# Values estimated by a neural network for possibly hypothetical materials

[ML-DFT (r2SCAN)] ScCoP (Pnma, no. 62): Drude plasma energy ħΩ_p = 1.93 eV
[ML-r2SCAN+rVV10] SrYGaGeO6 (P-4, no. 81): predicted E_gap = 3.84 eV
[ML-HSE06 + spin-orbit coupling] In0.6875Al0.3125As0.875P0.125/GaAs0.3125Sb0.6875 on InP(001) (remark: this method failed a lab check): conduction band offset (GaAs0.3125Sb0.6875 relative to In0.6875Al0.3125As0.875P0.125) = 0.27 eV
[ML-DFT (r2SCAN)] Ba5IrAu2 (R3m, no. 160): predicted E_gap = 0.00 eV
[ML-r2SCAN+U] Mg8TiMn2Bi4O20 (010) surface (Cmc21, no. 36), from the bulk band edges: ionization potential = 5.95 eV
[ML-r2SCAN with HSE06 band edges] Ca2LaNbO6 (Pc), La on Ca's site, in the growth that favours it most (remark: further charges may be stable): formation energy with the Fermi level at midgap = -1.26 eV
[ML-r2SCAN+rVV10 with HSE06 band edges] CsTe4Se2 (P1, no. 1), Se self-interstitial, in the growth that favours it most (remark: further charges may be stable): formation energy with the Fermi level at midgap = 0.63 eV
[ML-r2SCAN with HSE06 band edges] CsNbB2O6 (Pmn21, no. 31), Ge-for-Nb substitution (remark: further charges may be stable): transition level ε(+1/0) measured from the VBM = 1.39 eV
[ML-DFT-LDA] rhenium monocarbide (10-10) surface (P63/mmc, no. 194): vacuum work function = 5.39 eV
[ML-r2SCAN+rVV10] monolayer TiS3 on Pt(100): work of separation without relaxation = 2.16 J m⁻²
[ML-DFT (r2SCAN)] GdWO4Cl (100) surface (P4/nmm, no. 129): ionization potential = 8.46 eV
[ML-r2SCAN+rVV10 with HSE06 band edges] cubic Mg3NF3 (100) deposited on ilmenite-type CaSnO3 (10-14): valence band offset (Mg3NF3 relative to CaSnO3) = 1.16 eV